Within ML-r2SCAN with HSE06's shift, In2O3-SiO2-ZrO2 glass (30.9 mol% SiO2 and 22.1 mol% ZrO2, balance In2O3) (remark: a learned potential made the glass; this method failed a lab check) is found to have an estimated Tauc gap of 3.26 eV.

Within ML-r2SCAN+U, Li4Ni3Mn3W2O16 in Cm (remark: without LO-TO splitting) is found to have a highest zone-center phonon frequency of 813 cm⁻¹.

a SrAl4O7(110)/CoB(110) stack was studied in ML-r2SCAN+rVV10 (remark: this method failed a lab check), where its work of separation equals 2.12 J/m².

Within ML-r2SCAN+rVV10, C18H16N2O in P-1 is found to have a shear modulus of 5.4 GPa.

Within ML-r2SCAN+U, Mn3V2O8 (manganese orthovanadate) in Cmc21 is found to have a mean linear thermal expansion at 300 K of 8.7 ppm/K.

Co7S8 in P-4 was studied in ML-r2SCAN, where its estimated band gap equals 0.00 eV.

Within ML-r2SCAN+rVV10, Cs3Rb3La3B3Te4Se8 in P1 is found to have a shear modulus of 8.7 GPa.

MgNi3B6O13 in Pmm2 was studied in ML-PBEsol, where its bulk modulus equals 188 GPa.